Estimates, from a fitted model

For each compound: ML-estimated Young's modulus [GPa]; ML-estimated volume per atom [Å³]; ML-estimated thermal conductivity k [W m⁻¹ K⁻¹]
Al3Co (No. 204) is 189, 14.3, 8.8
CrSbPd (No. 225) is 85, 18.9, 10.1
Zr0.31Nb0.69C is 467, 11.5, 33.9
Ti0.33Ga0.67N is 259, 11.3, 21.2
Zr0.7Ti0.3C0.96 is 411, 12.5, 31.6
Ta0.066W0.264Fe0.45Al0.22 is 292, 13.1, 11.9
PdCu7 is 135, 12.2, 241
Sr3Rh5 is 97, 20, 19.4
Mn0.6Sn1.4GeO4 is 68, 15.5, 2.14
Zr0.76Ti0.24C (Fm-3m) is 406, 12.6, 31.1
Gd2As17 is 73, 23, 1.82
Nb1.16Mn1.84 is 217, 14.0, 7.6
V2ZnPb is 126, 16.6, 4.94
TiC0.86P0.07Ge0.03 is 398, 11.0, 24.8
TiNbON is 319, 11.0, 12.8
Pt0.93Rh0.07 is 172, 15.0, 50